Surrogate-model predictions

Task: estimate the ML-predicted r²SCAN+rVV10 result for Pm-3m Pd3Sn(111) on Pm-3m PrB6(111).
Answer: work of separation 2.41 J/m2

Task: estimate the ML-predicted r²SCAN+rVV10 result for cubic strontium zirconate (110) covered by tantalum monoboride (001) (remark: this method failed a lab check: work of separation).
Answer: work of separation 1.99 J/m2

Task: estimate the ML-predicted r²SCAN+rVV10 result for gallium(III) selenide (010) covered by cobalt aluminide (110) (remark: this method failed a lab check: work of separation).
Answer: work of separation 1.47 J/m2

Q: What does ML-predicted r²SCAN+rVV10 give for I4/mcm Ta2Ni(110) on P-6m2 MoP(10-11)?
A: The work of separation is 5.03 J/m2.

Task: estimate the ML-predicted r²SCAN+rVV10 result for P63/mmc Be(0001) on I4/mmm TaNi2(001).
Answer: work of separation 4.18 J/m2

Task: estimate the ML-predicted r²SCAN+rVV10 result for strontium selenide (100) covered by magnesium ditelluride (100).
Answer: work of separation 0.32 J/m2

Q: What does ML-predicted r²SCAN+rVV10 give for Fm-3m GeTe(100) on F-43m ZnS(100)?
A: The work of separation is 0.46 J/m2.

Q: What does ML-predicted r²SCAN+rVV10 give for lithium cyanamide (100) covered by palladium monogermanide (101) (remark: this method failed a lab check: work of separation)?
A: The work of separation is 0.67 J/m2.